Predictions of a model fitted to DFT for possibly hypothetical materials (not calculations)

ML-r2SCAN run on Li2Pr2HfSi3O12 [C2] finished: electron effective mass = 0.8 m_e
ML-r2SCAN+rVV10 run on Ba4DyO(BO3)3 [Cm, #8] finished: electron effective mass = 0.7 m_e
ML-r2SCAN+rVV10 run on SnClF3 [P-1] finished: electron effective mass = 0.6 m_e
ML-r2SCAN+rVV10 run on Cs2KLuAs2 [Ibam, #72] finished: electron effective mass = 0.4 m_e
ML-r2SCAN+U run on Ra2NiTeO6 [P21/c, #14] finished: electron effective mass = 0.4 m_e
ML-r2SCAN run on LiAgS4O14 [P-1, #2] finished: electron effective mass = 13 m_e
ML-r2SCAN+rVV10 run on LaYO2I2 [P4mm] finished: electron effective mass = 1.8 m_e
ML-r2SCAN+rVV10 run on C8F12FeRbN8 [C2/c, #15] finished: electron effective mass = 41 m_e
ML-r2SCAN+rVV10 run on NaScP2SeS6 [C2, #5] finished: electron effective mass = 1.2 m_e
ML-r2SCAN+rVV10 run on CsRb2Cd2Cl7 [I4/mmm, #139] finished: electron effective mass = 0.5 m_e
ML-r2SCAN+rVV10 run on Cs2TiI5Cl [I4mm, #107] finished: electron effective mass = 2.2 m_e
ML-r2SCAN+rVV10 run on KCdAuS2 [P2/c] finished: electron effective mass = 0.5 m_e
ML-r2SCAN run on Ag3AsSe3 [R3c, #161] finished: electron effective mass = 0.5 m_e
ML-r2SCAN+rVV10 run on Y2Mo3O12 [P-421m] finished: electron effective mass = 1.8 m_e
ML-r2SCAN+rVV10 run on Pb8H10Cd2N4O10Se [P-1, #2] finished: electron effective mass = 0.7 m_e
ML-r2SCAN+rVV10 run on C10H6Cl2N2O2 [P-1, #2] finished: electron effective mass = 5 m_e